Estimated by a model fitted to DFT

At the estimated HSE06 level, the first-neighbour pair formed by one Ga atom in place of a host Sc atom and Ga occupying one Sc site in bixbyite Sc2O3 (remark: shallow levels aren't counted) shows a ε(0/-2) measured down from the conduction band edge of 0.51 eV.
At the ML-estimated HSE06 level, the first-neighbour pair formed by Ge on the C sublattice and substitutional F on the C site in C (Fd-3m) (remark: shallow levels aren't counted) shows a depth of the +1/0 level below the CBM of 3.11 eV.
According to surrogate HSE06, the first-neighbour pair formed by the Li-on-W substitution and one Lu atom in place of a host W atom in tungstenite (WS2) (P63/mmc) (remark: shallow levels aren't counted) has a charge transition level (-2/-3) below the conduction band minimum of 0.06 eV.
At the surrogate HSE06 level, the 1NN complex of Sn substituting for Ga with a single N interstitial in β-Ga2O3 (remark: shallow levels aren't counted) shows a distance of the +1/0 level below the conduction band of 1.97 eV.